Estimated by a model fitted to DFT

We ran surrogate HSE06 on a single C atom replacing N and an interstitial O atom on neighbouring sites in wurtzite GaN and found that its stabilization energy of the pair in C_N(+3) + O_i(+1) + h⁺ → C_N–O_i(+5) is 2.79 eV.
When the first-neighbour pair formed by In on the Hf sublattice and B at a site normally held by Hf in monoclinic HfO2 is calculated with estimated HSE06 (remark: shallow levels aren't counted), the transition level above valence band (0/-2) is 1.38 eV.
We ran ML-HSE06 on interstitial O beside a V_W vacancy in bulk 2H-WS2 and found that its energy gain upon v_W(0) + O_i(0) → v_W–O_i(0) is 1.35 eV.
We ran ML-HSE06 on the Ag_Mo-Se_S complex in 2H-MoS2 [P63/mmc] (remark: shallow levels aren't counted) and found that its transition level above valence band (-1/-2) is 0.92 eV.
We ran ML-HSE06 on Ni on Zn's site next to Zr on Zn's site in zinc-blende ZnS and found that its binding energy (positive if they attract) (Ni_Zn(-1) + Zr_Zn(0) → Ni_Zn–Zr_Zn(-1)) is 0.43 eV.
We ran surrogate HSE06 on the Li_La-Y_La complex in hexagonal La2O3 and found that its neutral binding energy is 0.36 eV.
We ran ML-estimated HSE06 on O-site P with an adjacent O vacancy carrying total charge +3 in Y2O3 (bixbyite) and found that its migration energy is 1.91 eV.
We ran ML-predicted HSE06 on mobile interstitial Y [+3] in SnO (tetragonal) and found that its migration enthalpy is 1.05 eV.
We ran ML-predicted HSE06 on a Cl_C substitution next to O at a C site in 4H-SiC [P63mc] and found that its pair binding energy at total charge 0 is 1.25 eV.
When Sb on Ga's site next to Ta on Ga's site in β-Ga2O3 is calculated with estimated HSE06, the binding energy, neutral complex from neutral partners is 0.27 eV.
We ran ML-predicted HSE06 on one Sr atom in place of a host Mg atom paired with the Zn_Mg substitutional defect at nearest-neighbour distance in MgO [Fm-3m] (remark: shallow levels aren't counted) and found that its ε(0/-1) above the valence band maximum is 6.34 eV.
When the +1 state of the Br interstitial in LaAlO3 (rhombohedral) is calculated with estimated HSE06, the hopping barrier for long-range diffusion is 1.62 eV.
When Na substituting Si and migrating via a Si vacancy in charge state +1 in Si [Fd-3m] (diamond-cubic) is calculated with ML-r2SCAN, the hopping barrier for long-range diffusion is 2.34 eV.
When interstitial Mn [+3] in ZrO2 [P42/nmc] (tetragonal) is calculated with estimated r2SCAN, the hopping barrier for long-range diffusion is 1.72 eV.
We ran surrogate r2SCAN on Au atom at an interstitial site [+1] in zinc-blende BAs and found that its diffusion barrier is 1.16 eV.
When the V_O-Mn_i pair in cuprite Cu2O is calculated with ML-HSE06 (remark: shallow levels aren't counted), the transition level above valence band (+2/+1) is 0.89 eV.